Estimates for ideal, clean interfaces

[ML-predicted r²SCAN+rVV10] P-62m SrAs(10-10) with a Pnma Sr2Ge(010) overlayer: interface separation energy = 1.1 J/m²
[ML-predicted r²SCAN+rVV10] Pm-3m TmTl(100) on R3m NiS(11-20): interface separation energy = 3.7 J/m²
[ML-predicted r²SCAN+rVV10] F-43m AlSb(111)A with a Fm-3m Au(100) overlayer (remark: this method failed a lab check: work of separation): interface separation energy = 1.77 J/m²
[ML-predicted r²SCAN+rVV10] P4/mmm CuAu(101) with a P63/mmc Mo2GaC(10-10) overlayer: interface separation energy = 1.94 J/m²
[ML-predicted r²SCAN+rVV10] Imm2 SrSi6N8(010) on Fddd RuAl2(001): interface separation energy = 2.32 J/m²
[ML-predicted r²SCAN+rVV10] I4/m Nb5Se4(110) with a P63/mmc Be(0001) overlayer: interface separation energy = 1.39 J/m²
[ML-predicted r²SCAN+rVV10] interface between AgMg(110) and AlN(11−20) (wurtzite structure) (remark: this method failed its lab check): work of interfacial separation per unit area = 1.28 J/m²
[ML-predicted r²SCAN+rVV10] P-6m2 LiPd(10-11) with a Fm-3m Ir(100) overlayer: interface separation energy = 3.82 J/m²
[ML-predicted r²SCAN+rVV10] Fm-3m SrS(100) with a Pnma BaCu2Se2(100) overlayer: interface separation energy = 1.02 J/m²
[ML-predicted r²SCAN+rVV10] Pbca PdS2(001) with a Pbam Bi2Al4O9(001) overlayer: interface separation energy = 0.34 J/m²
[ML-predicted r²SCAN+rVV10] I4/mmm In(101) on Pm-3n V3Ge(100): interface separation energy = 2.4 J/m²
[ML-predicted r²SCAN+rVV10] Fm-3m RbBr(100) with a P-3m1 Co2AlSi2(11-20) overlayer (remark: this method failed a lab check: work of separation): interface separation energy = 0.3 J/m²
[ML-predicted r²SCAN+rVV10] R-3m Ge4As2Te7(0001) with a R-3m Sb(0001) overlayer (remark: this method failed a lab check: work of separation): interface separation energy = 0.38 J/m²
[ML-predicted r²SCAN+rVV10] P213 CoSi(111) with an Im-3m Na(111) overlayer: interface separation energy = 1.67 J/m²
[ML-predicted r²SCAN+rVV10] I4122 CdAs2(100) with a P-3m1 HfS2(0001) overlayer: interface separation energy = 0.53 J/m²
[ML-predicted r²SCAN+rVV10] F-43m InP(111)A with a Pm-3m RuAl(111) overlayer (remark: this method failed a lab check: work of separation): interface separation energy = 3.74 J/m²
[ML-predicted r²SCAN+rVV10] interface between Li(110) and Ta-ended TaN(0001) (ε-TaN structure) (remark: this method has passed no lab check, and failed one on pairs that react): work of interfacial separation per unit area = 2.91 J/m²
[ML-predicted r²SCAN+rVV10] Fd-3m Si(111) with a P6/mmm FeSn(0001) overlayer (remark: this method failed a lab check: work of separation): interface separation energy = 2.41 J/m²
[ML-predicted r²SCAN+rVV10] P31c Si3N4(10-10) with an Amm2 KNbO3(010) overlayer: interface separation energy = 2.38 J/m²
[ML-predicted r²SCAN+rVV10] P63/mmc NbSe2(0001) with a Fm-3m HfB12(110) overlayer: interface separation energy = 1.64 J/m²
[ML-predicted r²SCAN+rVV10] R-3m KNdS2(0001) with a Fm-3m TiN(100) overlayer (remark: this method failed a lab check: work of separation): interface separation energy = 0.25 J/m²
[ML-predicted r²SCAN+rVV10] Pnma NiSi(001) on P-3m1 La2O3(0001) (remark: this method failed a lab check: work of separation): interface separation energy = 1.72 J/m²
[ML-predicted r²SCAN+rVV10] P63/mmc Ti(10-10) with a P42/mnm Ti2N(110) overlayer: interface separation energy = 4.56 J/m²
[ML-predicted r²SCAN+rVV10] Pm-3m LaB6(111) on Fd-3m PrMg2(111): interface separation energy = 2.23 J/m²